ML-r2SCAN meta-GGA predicts that TaV5Ru2W7 [No. 65] has a Drude plasma energy ħΩ_p of 5.23 eV.
ML-r2SCAN meta-GGA gives Nb2Ru5GaB2 [No. 127] a predicted band gap Eg of 0.00 eV.
ML-r2SCAN meta-GGA predicts that YTl2O [No. 129] has a predicted band gap Eg of 0.00 eV.
ML-r2SCAN+rVV10 predicts that the (110) surface of YS2 [P21/c] has a surface energy per unit area of 0.85 J/m².
ML-r2SCAN+rVV10 gives amorphous Zn58Sn24Si18 oxide (remark: a learned potential made the glass) a mass per unit volume of 5.27 g/cm³.
an ML model of an optimally tuned hybrid with spin-orbit coupling predicts that Hf6TcSbS16 [P21212] has a predicted band gap Eg of 1.16 eV.
ML-r2SCAN+rVV10 with HSE06 band edges predicts that a film of cubic LuPd(100) on cubic lanthanum phosphide (100) (remark: this method failed a lab check) has an electron barrier height of -0.42 eV.
ML-r2SCAN meta-GGA gives glassy NbBSiOx (Nb:B:Si = 84:10:6) (remark: a learned potential made the glass) a static dielectric constant ε0 of 19.7.
ML-HSE06 hybrid DFT gives glassy YSrSiOx (Y:Sr:Si = 82:14:4) (remark: a learned potential made the glass) a predicted bandgap with tail states of 4.70 eV.
ML-r2SCAN meta-GGA gives Zr4Ga5Al2 [No. 10] a Drude plasma energy ħΩ_p of 2.86 eV.
ML-r2SCAN, quasi-harmonic to first order predicts that Ni2B [I4/mcm] has a r2SCAN-calculated average linear thermal expansivity at T = 300 K of 10.0 ×10⁻⁶ K⁻¹.
ML-r2SCAN meta-GGA predicts that SrHf3Mg5Ge4 [No. 223] has a Drude plasma energy ħΩ_p of 2.96 eV.